# A fitted model's guesses for materials that may not exist (not first-principles results)

InPO4(011) grown on ZnTe(100) was studied in ML-r2SCAN+rVV10, where its closest atomic contact across the interface equals 1.96 angstrom.
Within ML-DFT-r2SCAN, silver lithium sulfide (Ag3LiS2) (R32) is found to have a maximum longitudinal piezoelectric modulus e of 0.22 C/m².
strontium calcium manganese oxide (SrCaMnO3) (Imm2) was studied in ML-r2SCAN with spin–orbit coupling, where its electronic band gap at the r2SCAN+SOC level equals 1.85 eV.
the Y-V-Zn compound YV2Zn4 (I4/mmm) was studied in ML-DFT-r2SCAN, where its largest local spin moment inside an integration sphere equals 1.81 μ_B.
Rb4Ru2OCl10 (Pbca) was studied in ML-r2SCAN+rVV10, where its m_h* (∥ c) equals 8.5 m_e.
the Ba-Mg-Pt compound BaMg2Pt (Pmmn) was studied in ML-DFT-r2SCAN, where its ρ_0λ along the best axis equals 16.2 ×10⁻¹⁶ Ω m².
YZr4Cr3Fe5Co3 (P4/nmm) was studied in ML-DFT-r2SCAN, where its transport spin polarization equals 25 %.
tungsten nitride (WN2) (P-6m2) was studied in ML-GW (G0W0@r2SCAN), where its estimated minimum vertical gap between the valence and conduction bands equals 1.88 eV.